Surrogate-model predictions

formula; functional; remark; work of separation [J/m²]
Tl(0001) on ZnGa2O4(001) (spinel structure); estimated r2SCAN+rVV10; this method failed a lab check: a work of adhesion's change between two substrates; 0.85